Learned estimates of DFT results for known or invented materials (not simulated directly):

SW3 (P63/mcm) by ML-r²SCAN => energy of formation 0.11 eV/atom